{"compound": "film of hexagonal Cr2AlC(0001) on cubic AlAs(110)", "method": "ML-r2SCAN+rVV10 with HSE06 band edges", "remark": "this method failed a lab check", "Schottky barrier to the conduction band [eV]": 0.61}
{"compound": "film of hexagonal Co(10-10) on TiO2(112) (I4_1/amd)", "method": "ML-r2SCAN+rVV10 with HSE06 band edges", "remark": "this method failed a lab check", "Schottky barrier to the conduction band [eV]": 0.26}